Estimates for ideal, clean interfaces

| crystal | functional | remark | result |
|---|---|---|---|
| Pm-3m HoTl(100) on Pnma Ir2Si(001) | surrogate r2SCAN+rVV10 | - | work per unit area to separate the interface into two free surfaces 4.2 J/m^2 |
| YbHg(110) grown on NaYS2(10-14) | surrogate r2SCAN+rVV10 | this method failed a lab check: work of separation | work per unit area to separate the interface into two free surfaces 0.91 J/m^2 |
| Be(0001)/LaGaO3(120) (orthorhombic perovskite structure) interface | surrogate r2SCAN+rVV10 | this method failed a lab check: a work of adhesion's change between two substrates | reversible work per unit area to separate the interface into two free surfaces 1.55 J/m^2 |
| Ca(111) on Ta2B(101) (CuAl2 structure) | surrogate r2SCAN+rVV10 | this method has passed no lab check, and failed one on pairs that react | reversible work per unit area to separate the interface into two free surfaces 2.3 J/m^2 |
| Pd4S(110) grown on NdZn(100) | surrogate r2SCAN+rVV10 | - | work per unit area to separate the interface into two free surfaces 3.8 J/m^2 |
| Cmce Ga(100) on P-6m2 GaSe(0001) | surrogate r2SCAN+rVV10 | this method failed a lab check: work of separation | work per unit area to separate the interface into two free surfaces 0.36 J/m^2 |
| Fm-3m YP(100) on P63/mmc Lu(10-10) | surrogate r2SCAN+rVV10 | - | work per unit area to separate the interface into two free surfaces 1.83 J/m^2 |
| ZrTe2(0001) grown on TaTe4(100) | surrogate r2SCAN+rVV10 | - | work per unit area to separate the interface into two free surfaces 0.27 J/m^2 |
| PrMg2(111) grown on LiGa(110) | surrogate r2SCAN+rVV10 | - | work per unit area to separate the interface into two free surfaces 1.67 J/m^2 |
| Y6WO12(10-11) grown on AlF3(0001) | surrogate r2SCAN+rVV10 | - | work per unit area to separate the interface into two free surfaces 2.08 J/m^2 |
| TiTc(100) grown on NbAs(101) | surrogate r2SCAN+rVV10 | - | work per unit area to separate the interface into two free surfaces 4.5 J/m^2 |
| ZrSi2(001) grown on AlGaN2(100) [wurtzite (11-20)] | surrogate r2SCAN+rVV10 | this method failed a lab check: work of separation | work per unit area to separate the interface into two free surfaces 2.24 J/m^2 |